YSbSe3 (space group P21/m), at 300 K; ML-r²SCAN+rVV10; phonon thermal diffusivity Dph 2.25 mm²/s